Surrogate-model predictions for possibly hypothetical materials (not calculations):

[ML-r2SCAN+rVV10] glassy ZrO2–Bi2O3–WO3 (70.4 mol% ZrO2, 11.7 mol% Bi2O3, 17.9 mol% WO3) (remark: a learned potential made the glass): density (d) = 6.37 g/cc